Values estimated by a neural network for real and hypothetical materials

ML-r2SCAN+rVV10 with HSE06 band edges predicts that the Ir(001)/Si2N2O(010) (sinoite structure) interface has an E_c − E_F at the interface of 4.5 eV.
ML-r2SCAN+rVV10 with HSE06 band edges gives Ni(001) on La2SiO5(100) (X1 oxyorthosilicate structure) an E_c − E_F at the interface of 2.7 eV.
ML-r2SCAN+rVV10 with HSE06 band edges predicts that the Al3Sc(111)/TiO2(101) (anatase structure) interface has an E_c − E_F at the interface of 0.0 eV.
ML-r2SCAN+rVV10 with HSE06 band edges predicts that the Os(0001)/Y2SiO5(001) (X2 oxyorthosilicate structure) interface has an E_c − E_F at the interface of 3.6 eV.
ML-r2SCAN+rVV10 with HSE06 band edges gives the Zr(0001)/SrMoO4(112) (scheelite structure) interface an E_c − E_F at the interface of 0.7 eV.
ML-r2SCAN+rVV10 with HSE06 band edges predicts that Cu(111) on LiYF4(101) (scheelite structure) has an E_c − E_F at the interface of 4.3 eV.
ML-r2SCAN+rVV10 with HSE06 band edges predicts that the Ir(001)/NaCl(001) (rock salt structure) interface has an E_c − E_F at the interface of 3.2 eV.
ML-r2SCAN+rVV10 with HSE06 band edges predicts that the W(110)/Ti-terminated PbTiO3(100) (tetragonal perovskite structure) interface has an E_c − E_F at the interface of 0.4 eV.